Machine-learning estimates, not calculations

With surrogate HSE06 hybrid DFT, we obtain for a nearest-neighbor Zn(Al)–F(i) pair in α-aluminium oxide in R-3c, #167 (remark: shallow levels aren't counted) a double donor level (+2/+1) above E_v of 0.19 eV.
With estimated HSE06 hybrid DFT, we obtain for a pair made of boron substituting for hafnium and a vanadium interstitial in monoclinic hafnium dioxide in P2_1/c, #14 (remark: shallow levels aren't counted) an acceptor level (0/-1) above E_v of 4.25 eV.